Ir(111) on MoN-ended MoN(11−20) (δ-MoN structure); ML-r2SCAN+rVV10 (remark: this method failed a lab check); work of interfacial separation per unit area: 4.17 J/m²
K(110) on SrVO3(110) (cubic perovskite structure); ML-r2SCAN+rVV10 (remark: this method failed a lab check); work of interfacial separation per unit area: 0.87 J/m²
Ag(001) on CaMoO4(001) (scheelite structure); ML-r2SCAN+rVV10 (remark: this method failed a lab check); work of interfacial separation per unit area: 0.51 J/m²
Os (0001)–MoSi-terminated Mo₃Si (001) (A15 type) interface; ML-r2SCAN+rVV10 (remark: this method failed a lab check); work of interfacial separation per unit area: 4.77 J/m²
CuAu (101)–YVO₄ (100) (zircon type) interface; ML-r2SCAN+rVV10 (remark: this method failed a lab check); work of interfacial separation per unit area: 0.64 J/m²
AgMg(110) on Co-ended CoSi(111) (FeSi structure); ML-r2SCAN+rVV10 (remark: this method failed a lab check); work of interfacial separation per unit area: 2.38 J/m²
Sb (0001)–Al-terminated Ti₃AlC₂ (0001) (312 MAX type) interface; ML-r2SCAN+rVV10 (remark: this method failed a lab check); work of interfacial separation per unit area: 0.84 J/m²
Pb (111)–BaO-terminated BaSnO₃ (001) (cubic perovskite type) interface; ML-r2SCAN+rVV10 (remark: this method failed a lab check); work of interfacial separation per unit area: 0.49 J/m²
In (101)–WSi₂ (110) (molybdenum disilicide type) interface; ML-r2SCAN+rVV10 (remark: this method failed a lab check); work of interfacial separation per unit area: 1.82 J/m²
Mg (0001)–AlF₃ (112̄0) (rhombohedral trifluoride type) interface; ML-r2SCAN+rVV10 (remark: this method failed a lab check); work of interfacial separation per unit area: 0.37 J/m²
Ni (001)–RuB₂ (110) (ruthenium diboride type) interface; ML-r2SCAN+rVV10 (remark: this method failed a lab check); work of interfacial separation per unit area: 4.60 J/m²
Al (111)–LaAlO₃ (101̄0) (rhombohedral perovskite type) interface; ML-r2SCAN+rVV10 (remark: this method failed a lab check); work of interfacial separation per unit area: 0.99 J/m²
Pd (001)–CoSi₂ (111) (fluorite type) interface; ML-r2SCAN+rVV10 (remark: this method failed a lab check); work of interfacial separation per unit area: 4.32 J/m²
Pb (111)–LiYF₄ (101) (scheelite type) interface; ML-r2SCAN+rVV10 (remark: this method failed a lab check); work of interfacial separation per unit area: 0.27 J/m²
Co (0001)–B-terminated HfB₂ (0001) (aluminium diboride type) interface; ML-r2SCAN+rVV10 (remark: this method failed a lab check); work of interfacial separation per unit area: 5.01 J/m²
AgMg (110)–Y₂O₃ (110) (bixbyite type) interface; ML-r2SCAN+rVV10 (remark: this method failed a lab check); work of interfacial separation per unit area: 1.09 J/m²
Ru (0001)–IrO₂ (110) (rutile type) interface; ML-r2SCAN+rVV10 (remark: this method failed a lab check); work of interfacial separation per unit area: 2.96 J/m²
Ca(111) on Ga2O3(010) (β-gallia structure); ML-r2SCAN+rVV10 (remark: this method failed a lab check); work of interfacial separation per unit area: 2.77 J/m²
Ti (0001)–B₂O₃ (011̄1) (trigonal boria type) interface; ML-r2SCAN+rVV10 (remark: this method failed a lab check); work of interfacial separation per unit area: 1.57 J/m²
Na (110)–MgGa₂O₄ (001) (spinel type) interface; ML-r2SCAN+rVV10 (remark: this method failed a lab check); work of interfacial separation per unit area: 0.62 J/m²
Re(0001) on Ti-ended Ti5Si3(10−11) (Mn5Si3 structure); ML-r2SCAN+rVV10 (remark: this method failed a lab check); work of interfacial separation per unit area: 4.38 J/m²
Sn(100) on Mo2C(101) (ζ-Fe2N structure); ML-r2SCAN+rVV10 (remark: this method failed a lab check); work of interfacial separation per unit area: 2.52 J/m²
CuAu (101)–YVO₄ (110) (zircon type) interface; ML-r2SCAN+rVV10 (remark: this method failed a lab check); work of interfacial separation per unit area: 0.61 J/m²
Y(0001) on In2O3(110) (bixbyite structure); ML-r2SCAN+rVV10 (remark: this method failed a lab check); work of interfacial separation per unit area: 3.96 J/m²